Q: What does ML-r2SCAN+rVV10 with HSE06 band edges give for the Ag2ZnSiS4(010) [Pc]/MgS(100) [Fm-3m] heterojunction?
A: The valence band offset (film relative to the substrate) is 0.20 eV.